Crystal  Symmetry  Functional  Remark  Result
Mn5Ti3O16  Cm  ML-r2SCAN+U  without LO-TO splitting  highest Γ-point phonon frequency 809 cm⁻¹
MgH16C2N4O8  P21  ML-r2SCAN+rVV10  -  effective mass of holes 12 mₑ